Estimates, from a fitted model

For each compound: ML-estimated specific resistance [μΩ cm]; ML-estimated enthalpy of formation from the elements [eV/atom]; ML-estimated highest zone-centre phonon frequency [cm⁻¹]; ML-estimated bulk modulus [GPa]
Ni8Sb3: 25.9 -0.25 260 168
ZrNi2As2: 76 -0.72 299 139
CuAs: 38.3 -0.02 233 82
Pd3Sn4: 28.8 -0.52 192 103
YbAl2Sn2: 45.7 -0.39 295 53
CaTaO3: 36.7 -3.15 743 178
Pr5Fe2B6: 142 -0.42 681 101
SmNi3B2: 30.8 -0.50 595 173
Ga2Pd3Sn2S3: 63 -0.61 338 84
IrPd3Au2: 17.6 0.03 198 203
Co2BiTe2: 133 -0.16 253 53
Pt2SeFe: 240 -0.28 223 128
LaFePS: 300 -1.49 385 85
Nb3Co13Sn: 58 -0.16 297 211
CaCu2Sn: 22.6 -0.32 215 69
Ti0.2Hf0.8B2: 10.5 -1.09 855 254
Au3Si5Tm2: 49.2 -0.53 381 123
NaAl0.99Zn0.01Ge: 812 -0.28 329 38.5
Mg3N: 22.5 -0.48 434 61
Rh3O: 42.8 -0.26 444 238
Zr2C0.7B0.3S: 58 -1.51 591 171
TiHfInN: 48.7 -1.12 532 168
RbCeTl: 186 -0.26 133 19.1